Estimates from a network trained on simulations for real and hypothetical materials (not calculations).

Compound; Symmetry; Theory; Result
tetragonal MgAu6Sn; P4/mmm, no. 123; ML-r2SCAN; first (lowest) plasmon energy 11 eV
orthorhombic Ra2SnGeF8; Pmm2, no. 25; ML-r2SCAN; r2SCAN band gap before spin-orbit correction 4.4 eV